Surrogate-model predictions

{"compound": "OsAl₂(001) [I4/mmm]/RbLaS₂(0001) [R3̄m] interface", "method": "ML-r2SCAN+rVV10", "separation work [J/m^2]": 0.16}
{"compound": "HfH₂(112) [I4/mmm]/Pt₂Si(101) [I4/mmm] interface", "method": "ML-r2SCAN+rVV10", "separation work [J/m^2]": 2.71}
{"compound": "I4/mmm WSi2(110) on P63/mmc Ti2InN(0001)", "method": "ML-r2SCAN+rVV10", "separation work [J/m^2]": 4.91}
{"compound": "NiAl(110) on a Sn-ended SrSnO₃(010) substrate", "method": "ML-r2SCAN+rVV10", "remark": "this method failed a lab check: a work of adhesion's change between two substrates", "ideal work of separation (W_sep) [J/m^2]": 2.03}
{"compound": "CuZn(110) on a KBr(001) substrate", "method": "ML-r2SCAN+rVV10", "remark": "this method failed a lab check: a work of adhesion's change between two substrates", "ideal work of separation (W_sep) [J/m^2]": 0.36}
{"compound": "NbGa₃(112) [I4/mmm]/ZrSe₃(001) [P2₁/m] interface", "method": "ML-r2SCAN+rVV10", "remark": "this method failed a lab check: work of separation", "separation work [J/m^2]": 0.84}
{"compound": "Rh(110) [Fm3̄m]/ErMg(111) [Pm3̄m] interface", "method": "ML-r2SCAN+rVV10", "separation work [J/m^2]": 4.7}
{"compound": "Y₂BiO₂(001) [I4/mmm]/CoAl₂O₄(110) [Fd3̄m] interface", "method": "ML-r2SCAN+rVV10", "remark": "this method failed a lab check: work of separation", "separation work [J/m^2]": 2.31}
{"compound": "Ru(101̄1) [P6₃/mmc]/Sr₂Sn(101) [Pnma] interface", "method": "ML-r2SCAN+rVV10", "remark": "this method failed a lab check: work of separation", "separation work [J/m^2]": 2.5}
{"compound": "Pa-3 PdSb2(110) on Fm-3m NiSi2(111)", "method": "ML-r2SCAN+rVV10", "separation work [J/m^2]": 1.7}
{"compound": "NbB₂(101̄1) [P6/mmm]/Na₃OCl(110) [Pm3̄m] interface", "method": "ML-r2SCAN+rVV10", "remark": "this method failed a lab check: work of separation", "separation work [J/m^2]": 0.95}
{"compound": "V₃Ge(110) [Pm3̄n]/HfRu(110) [Pm3̄m] interface", "method": "ML-r2SCAN+rVV10", "separation work [J/m^2]": 4.61}